Estimates, from a fitted model

Each compound, then its ML-estimated band gap [electron volts]
AlO3Se3Tb3 is 2.25
Nd0.7Lu0.3VO4 [I41/amd] is 3.58
Ba2GeO4 [I4/mmm] is 4.98
Al3I2O14S9Sm9 is 3.00
K1.7Na0.3S is 2.59
GdNaSe2 is 3.02